Rough figures, taken from calculations and perturbed at random.

In approximate HSE06 hybrid DFT, the highest TS energy among impurity hops associated with As migration by the vacancy mechanism in GaN (P63mc, wurtzite, on N's site, paired with a vacancy of N, charge +1) is 3.9 eV.
Q: What is the approximate r2SCAN meta-GGA migration barrier in all three dimensions for migration of the Ti_Ga–V_Ga pair in zinc-blende GaSb (F-43m, -2 charge state)? A: 0.90 eV.
The approximate HSE06 hybrid DFT value of the migration barrier in all three dimensions for manganese diffusing interstitially in zinc-blende GaSb (F-43m, +2 charge state, unpaired electrons: 5) is about 0.52 eV.
For helium diffusing interstitially in zircon-type HfSiO4 (I41/amd, neutral), approximate HSE06 hybrid DFT gives the barrier to migration in the [0 0 1] direction as about 0.29 eV.
If you need the segregation energy with respect to a bulk site for silicon contacted by amorphous Pt0.50Si0.50 (sample 4) with Sb in place of Si at site 1 of plane 2 (4 neighboring Si atoms), approximate r2SCAN (VASP, relaxed, k points: 4, spin orbit: False) gives about -0.9 eV.
The short answer is that the approximate HSE06 hybrid DFT metastable transition level ε(0/-) measured down from the CBM for Sn on C's site next to Sn on C's site in C (Fd-3m) (remark: Sn_C–Sn_C(0) may not be converged) is about -0.10 eV.
With approximate r2SCAN+rVV10 with HSE06 band edges, the ΦBp for Pm-3m NbIr3(111) on R-3c AlF3(0001) (remark: this method failed a lab check: a barrier's change between two metals on one substrate) is 7.06 eV.
